Learned estimates of DFT results for possibly hypothetical materials (not simulated directly):

ML-r²SCAN+U gives FeSc3O6 (space group Pcca) a mean sound speed of 5.04 km/s.